Approximate values from a learned model (not first-principles results):

Compound; Symmetry; Case; Method; Remark; Result
hexagonal Re; P63/mmc; isolated Rh solute atom; ML-r2SCAN; -; heat of solution ΔH_sol from the pure element -0.47 eV
triclinic BaNa4OF4; P1; -; ML-r²SCAN+rVV10; -; E_f -2.87 eV/atom
trigonal PbSi23; P3m1; -; ML-HSE06; -; electronic dielectric constant 11.8
amorphous P-Si-Al-O-N (cation ratio P:Si:Al = 84:9:7, N/(N+O) = 0.5); -; -; ML-r²SCAN with HSE06's shift; "a learned potential made the glass; this method failed a lab check"; predicted Tauc bandgap Eg 5.31 eV
Zn3Zr on amorphous SiO2; -; -; ML-r2SCAN; "a learned potential made the glass; this method failed a lab check"; effective metal work function 3.90 eV
FeSn on AlN(000-1); -; -; ML-r2SCAN; -; interface energy per unit area 2.41 J m⁻²
amorphous Al2O3 covered by MoW, with 4.5 O/nm² at the interface; -; -; ML-r2SCAN; "a learned potential made the glass; this method failed a lab check"; effective metal work function 4.47 eV
orthorhombic Y2OBr2; Fmm2; -; ML-r²SCAN+U; without LO-TO splitting; highest Γ-point phonon frequency 453 cm-1
IrGe2; P-1; -; ML-r²SCAN+rVV10; -; ωp 3.51 eV
Fm-3m Au(111) on R-3m AgInO2(01-12); -; -; ML-r²SCAN+rVV10 with HSE06 band edges; this method failed a lab check; electron Schottky barrier 0.29 eV
Pd(100)–1L-Bi2Se3 interface; -; -; ML-r²SCAN+rVV10 with HSE06 band edges; this method failed a lab check; electron Schottky barrier -0.47 eV
Zr13Fe2SnAu2; C2/m; -; ML-r2SCAN; -; ωp 2.01 eV
Li(110) in contact with LaAlO3(11−20); -; -; ML-r²SCAN+rVV10; this method failed a lab check; interfacial work of separation 1.26 J m⁻²
Li3LaGdNb19O32; P1; La vacancy; ML-r²SCAN with HSE06 band edges; further charges may be stable; transition level ε(0/1-) measured from the VBM 0.38 eV
Ra2Gd2V2O9; P-6; at 300 K; ML-r²SCAN+U; -; isotopically pure lattice thermal conductivity 2.48 W m-1 K-1
rhombohedral Ge11S21O2F6; R3c; -; ML-r²SCAN+rVV10; -; predicted energy band gap 2.10 eV
rhombohedral RbCu4Bi2; R-3m; -; ML-r²SCAN+rVV10; -; shear modulus of elasticity 15.4 GPa
orthorhombic TlSrCl3; Cmcm; -; ML-r2SCAN; -; E_f -2.20 eV/atom
hexagonal KHgBr3; P63/mmc; V_K center; ML-r²SCAN+rVV10 with HSE06 band edges; further charges may be stable; transition level ε(0/1-) measured from the VBM 0.83 eV
fcc Ru; -; isolated Cr solute atom; ML-r2SCAN; -; heat of solution ΔH_sol from the pure element -0.02 eV
orthorhombic Hf2TiNi2; Immm; -; ML-r2SCAN; -; E_f -0.33 eV/atom
monoclinic PbCo2F6(010); Cm; -; ML-r2SCAN; -; surface energy γ 0.50 J m⁻²
hexagonal Gd7LuO12; P63/mmc; -; ML-r2SCAN; -; E_f -3.74 eV/atom
solid solution of bismuth in copper at a temperature of 400 K; -; -; ML-r2SCAN; -; Gibbs free energy of grain boundary segregation -1.05 eV